Compound  Space group  Method  net magnetization [μ_B/atom]
O3PbW  #1  ML-r2SCAN  0.00
Co2NiGe6  P-3m1  ML-r2SCAN  0.00
LaPdF6  Fm-3m  ML-r2SCAN  0.00
SiNi3SnGePd3  P-6  ML-PBEsol  0.00
GeK4P2S8  #72  ML-r2SCAN+rVV10  0.00
Ba3FeNbReS9  #99  ML-r2SCAN  0.00
NbMn4Sn  F-43m  ML-r2SCAN  0.00
AgAs7Cu23InS32  #35  ML-r2SCANh  0.00